# Output of a DFT surrogate for real and hypothetical materials

Compound; Space group; System; Functional; Result
TiAl(101) on top of YVO4(100); -; -; ML-r2SCAN+rVV10 with HSE06 band edges; electron barrier 0.28 eV
Ca6Cu5; Immm; -; ML-r2SCAN meta-GGA; bulk modulus 34.3 GPa
Ba3SnSe3S; P-1; -; ML-r2SCAN+rVV10; predicted band gap 1.78 eV
Lu5GeSe4; I4/m; (110) face; ML-r2SCAN meta-GGA; adsorption energy of OH by r2SCAN -2.16 eV